Machine-learning estimates, not calculations

Pm-3m NdHg(111) on F-43m BP(111)A by surrogate r²SCAN+rVV10 (remark: this method failed a lab check: work of separation) -> ideal work of separation (W_sep) 2.6 J/m²
P-6m2 WC(11-20)/P4₁2₁2 SiO₂(001) interface by surrogate r²SCAN+rVV10 (remark: this method failed a lab check: work of separation) -> ideal work of separation (W_sep) 2.5 J/m²
P-3m1 Nd₂O₂Se(0001)/R-3m Tl₂O(0001) interface by surrogate r²SCAN+rVV10 -> ideal work of separation (W_sep) 0.5 J/m²
Im-3m Fe(100)/Cmcm BaZnOS(110) interface by surrogate r²SCAN+rVV10 (remark: this method failed a lab check: work of separation) -> ideal work of separation (W_sep) 1.63 J/m²